Surrogate-model predictions

According to ML-r2SCAN+rVV10, Yb(111) on a Nb4AlC3(0001) substrate has a work of separation of 2.64 J/m2.
At the ML-r2SCAN+rVV10 level, I41/amd Zr9S2(001) on Fm-3m GdSb(100) shows a work of separation of 2.74 J/m2.
According to ML-r2SCAN+rVV10, the Pt(111)/MoN-terminated MoN(11−20) interface (remark: this method has passed no lab check, and failed one on pairs that react) has a work of separation of 3.62 J/m2.
At the ML-r2SCAN+rVV10 level, Ga(010) on LaInO3(010) (orthorhombic perovskite structure) (remark: this method failed a lab check: a work of adhesion's change between two substrates) shows a work of separation of 2.53 J/m2.
According to ML-r2SCAN+rVV10, NdZn(100) on a Ru(10-11) substrate has a work of separation of 3.97 J/m2.
According to ML-r2SCAN+rVV10, TiB2(10-12) on a Pt2Si(101) substrate has a work of separation of 3.5 J/m2.
According to ML-r2SCAN+rVV10, VB2(10-11) on a Sr(10-10) substrate has a work of separation of 1.97 J/m2.
According to ML-r2SCAN+rVV10, NaHoS2(10-14) on a PrN(100) substrate has a work of separation of 0.91 J/m2.
At the ML-r2SCAN+rVV10 level, InNbO4(110) on a GdGaO3(100) substrate shows a work of separation of 2.35 J/m2.
According to ML-r2SCAN+rVV10, InBO3(10-11) on a Bi2MgO6(101) substrate has a work of separation of 1.03 J/m2.
According to ML-r2SCAN+rVV10, Pnma Ru2Si(010) on P63/mmc Ta4AlC3(0001) has a work of separation of 5.43 J/m2.
At the ML-r2SCAN+rVV10 level, FePt(100) on a Co2Si(100) substrate shows a work of separation of 5.14 J/m2.